Estimates from a network trained on simulations for materials that may not exist (not simulated directly)

formula & symmetry & method & remark & result \\
\hline
Mg-Ru-Sn compound MgRu4Sn6 & No. 121 & ML-r2SCAN meta-GGA & - & reflectivity (550 nm) 42.9 % \\
Pt3Sn & P-6m2 & ML-r2SCAN meta-GGA & - & interband imaginary permittivity ε″ at 1.25 eV 33.5 \\
non-crystalline SiO2–Bi2O3–ZrO2 (58.3 mol% SiO2, 19 mol% Bi2O3, 22.6 mol% ZrO2) & - & ML-r²SCAN+rVV10 & a learned potential made the glass & average bond distance 1.971 Å \\
GaIr2In9 & P6/mmm & ML-r2SCAN meta-GGA & - & average phonon frequency 105 cm^-1 \\
ScCr(AcO3)2 & R-3 & ML-r²SCAN+U & - & d ln μ/d ln V of the magnetic moment μ 0.15 \\
Sc-Fe-Ga compound Sc4FeGa3 & No. 123 & ML-r2SCAN meta-GGA & - & d ln μ/d ln V of the magnetic moment μ 1.37 \\
Rb4Bi2Se5 & Cm & ML-r2SCAN meta-GGA & - & hole density-of-states effective mass 4.4 m_e \\
Ac13Nb3V8O36 & P1 & ML-HSE06 hybrid DFT & - & predicted min. direct gap 1.53 eV \\
TiPd32Si31 (titanium palladium silicide) & No. 215 & ML-r²SCANh & - & theoretical density 7.64 g/cm³ \\
CoAl4Y2O10 (cobalt aluminum yttrium oxide) & No. 38 & ML-r²SCAN+U and PBEsol+U & - & phonon contribution to the static permittivity 9.8 \\
Pb(111)–orthorhombic perovskite-structured LaGaO3(120) interface & - & ML-r²SCAN+rVV10 & this method failed a lab check & Wad (capped at 2γ_metal) 0.52 J/m2 \\
ordered Ta0.5Nb0.5S4 & No. 42 & ML-r²SCAN+rVV10 & - & incompressibility K 22 GPa \\
Fr2Rb4Bi3Te3As & P3m1 & ML-r²SCAN+rVV10 & - & energy separation ΔE to the next valence band 0.028 eV \\
La-Ni-Sn compound LaNi5Sn3 & No. 63 & ML-r2SCAN meta-GGA & - & maximum plasma frequency 3.15 eV \\
MgReF6 & C2/m & ML-r²SCAN+U+rVV10 & - & E(VB) − E(VB−1) in the spin channel of the valence-band maximum 0.021 eV \\
K3OsH7 (potassium osmium hydride) & No. 42 & ML-r2SCAN meta-GGA & - & predicted min. direct gap 3.14 eV \\
Ag2Ru4Si5 (silver ruthenium silicide) & No. 72 & ML-r2SCAN meta-GGA & - & hyperbolic bandwidth 0.000 eV \\
Ge22H18N4O2 & No. 2 & ML-r²SCAN+rVV10 & - & E_coh per atom 3.56 eV per atom \\
As2InO6 & No. 14 & ML-r²SCAN+U & - & elastic anisotropy (universal index) 1.51 \\
MgIr2O6 (magnesium iridium oxide) & No. 150 & ML-r2SCAN meta-GGA & - & magnetic moment 0.001 μB/atom \\
ordered Mg0.5Hg0.5BeS2 & No. 121 & ML-r²SCAN shifted to the HSE06 gap & - & double refraction for 589 nm light 0.062 \\
Sr-Mg-Al compound SrMg10Al2 & No. 69 & ML-r2SCAN meta-GGA & - & interband imaginary permittivity ε″ at 3 eV 5.60 \\
BaBi2WO7 (barium bismuth tungsten oxide) & No. 14 & ML-r2SCAN meta-GGA & - & polaron binding energy E_pol (electron) 185 meV \\
Zn-Ga-Cu-Pt compound Zn2GaCu4Pt5 & No. 83 & ML-r2SCAN meta-GGA & - & minimum Drude plasma frequency over polarization directions 5.16 eV \\